# Surrogate-model predictions

Calculations on GeCo2S4 in Fd-3m with ML-DFT-r2SCAN yield an electron-phonon resistivity at 300 K of 67 μΩ cm.
Calculations on Sc3CoAsS in Pbcn with ML-DFT-r2SCAN yield an electron-phonon resistivity at 300 K of 105 μΩ cm.